Surrogate-model predictions

According to estimated HSE06, a single Cd atom replacing Al and Cu substituting for Al side by side in alpha-Al2O3 (R-3c) has a binding energy of the complex formed via Cd_Al(-1) + Cu_Al(-1) → Cd_Al–Cu_Al(-2) of -0.2 eV.
At the surrogate r2SCAN level, Mg atom at an interstitial site carrying total charge 0 in SiO2 (α-quartz) shows a rate-limiting migration barrier of 0.6 eV.
According to ML-predicted HSE06, a single H interstitial in the first coordination shell of the B-on-Zr substitution in monoclinic ZrO2 (P21/c) has a charge-conserving binding energy for B_Zr(-1) + H_i(+1) → B_Zr–H_i(0) of 1.31 eV.
At the ML-predicted HSE06 level, manganese substituting for silicon beside carbon in place of one nitrogen atom in beta-Si3N4 (remark: shallow levels aren't counted) shows a ε(-1/-2) referenced to the valence band edge of 3.29 eV.
At the ML-HSE06 level, a complex of a C_Si substitution and interstitial potassium in 4H-SiC shows a binding energy (positive if they attract) (C_Si(0) + K_i(+1) → C_Si–K_i(+1)) of 0.42 eV.
According to surrogate HSE06, As substituting for In directly beside substitutional Mg on the In site in zinc-blende InP (F-43m) has a Fermi-level-dependent binding energy at the conduction band's bottom of 0.12 eV.
According to ML-estimated r2SCAN, mobile interstitial Ru in the +1 charge state in HfO2 (monoclinic) has a rate-limiting migration barrier of 3.11 eV.
According to ML-predicted r2SCAN, Y_Ga with a neighbouring V_Ga with charge -1 in GaSb (F-43m) (zinc-blende) has a migration energy of 1.89 eV.
According to ML-predicted r2SCAN, As(i) in the +3 charge state in anatase TiO2 has a hopping barrier for long-range diffusion of 1.44 eV.
At the estimated r2SCAN level, Te migration by the vacancy mechanism in TiSi2 (Fddd) (C54, on Ti's site, paired with a vacancy of Ti) shows a migration enthalpy of 4.22 eV.
According to ML-estimated HSE06, the nearest-neighbour configuration of one Ag atom in place of a host Hf atom and the W_Zr substitutional defect in Hf0.5Zr0.5O2 in hafnia's polar orthorhombic form, with Hf and Zr in alternate (001) planes (remark: shallow levels aren't counted) has a ε(-4/-5) referenced to the valence band edge of 5.39 eV.
According to ML-HSE06, a complex of Ge replacing a Si atom and a La_Si substitution in c-Si has an energy gain upon Ge_Si(0) + La_Si(+1) → Ge_Si–La_Si(+1) of 0.28 eV.
According to ML-estimated HSE06, an Y atom occupying an In site paired with a N_i interstitial in bixbyite In2O3 has a binding energy of the complex formed via Y_In(0) + N_i(+2) → Y_In–N_i(+2) of 0.21 eV.
At the estimated HSE06 level, La at a site normally held by Ge paired with Na at an interstitial site at nearest-neighbour distance in rutile GeO2 shows a binding energy (positive if they attract) (La_Ge(+1) + Na_i(+1) → La_Ge–Na_i(+2)) of 0.11 eV.
At the estimated r2SCAN level, Fe on the C site paired with a C vacancy, q = +3 in C (diamond-cubic) shows a migration barrier of 8.41 eV.
At the surrogate HSE06 level, the Na_i-O_i complex in crystalline InGaZnO4, with Ga and Zn ordered in rows shows a Fermi-level-dependent binding energy at the conduction band's bottom of 1.28 eV.